Estimates from a network trained on simulations for possibly hypothetical materials (not first-principles results)

Na2Mg2Si4O11 (space group P-1) by ML-HSE06 → estimated VBM–CBM gap 6.57 eV
Ti2P3O10 (space group No. 31) by ML-HSEsol → estimated VBM–CBM gap 1.63 eV
CoTi3PaPu2O13 (space group No. 143) by ML-HSE06 → estimated VBM–CBM gap 2.28 eV
Cs2IrOCl5 (space group Cmcm) by ML-HSE06 → estimated VBM–CBM gap 2.81 eV
Ac2NBr3 (space group No. 72) by ML-HSE06 with spin-orbit coupling → estimated VBM–CBM gap 3.83 eV
Si9H8CdO6 (space group No. 4) by ML-HSE06 → estimated VBM–CBM gap 3.32 eV
Fe2La3O10 (space group No. 136) by ML-HSE06 → estimated VBM–CBM gap 0.00 eV
K2N3I (space group No. 5) by ML-HSE06 → estimated VBM–CBM gap 4.97 eV
Ca2SiO4 (dicalcium silicate) (space group No. 111) by an ML model of an optimally tuned hybrid with spin-orbit coupling → estimated VBM–CBM gap 7.13 eV
TaHfN3 (space group No. 73) by ML-HSE06 → estimated VBM–CBM gap 1.93 eV
Na4PH2S2NO6 (space group No. 2) by ML-GW (G0W0 from r2SCAN) → estimated VBM–CBM gap 7.22 eV
Na5BSe4 (space group No. 11) by ML-DD-r2SCANH with spin-orbit coupling → estimated VBM–CBM gap 3.98 eV
BiSn6Cr3Al3O28 (space group No. 4) by ML-HSE06 → estimated VBM–CBM gap 2.13 eV
SnCu2SeS2 (space group No. 166) by ML-HSE06 → estimated VBM–CBM gap 0.00 eV
SnCs4O4 (space group No. 148) by ML-HSE06 → estimated VBM–CBM gap 3.82 eV
NbTlLi4Te2O12 (space group No. 1) by ML-HSE06 → estimated VBM–CBM gap 3.26 eV